Formula  Symmetry  System  Method  Remark  Result
ScCuSrSe<sub>2</sub>S  #63  F<sub>Se</sub>  ML-r2SCAN with HSE06 band edges  further charges may be stable  transition level above valence band (+1/0) 1.58 eV
VAu<sub>2</sub>Sb  #12  -  ML-r2SCAN+rVV10  -  formation energy -0.11 eV per atom